# Approximate values from a learned model (not first-principles results)

ML-r²SCAN+rVV10 gives MgCu2-type ZrW2(100) on a cubic SrS(100) substrate a minimum atom–atom distance between film and substrate of 2.55 Å.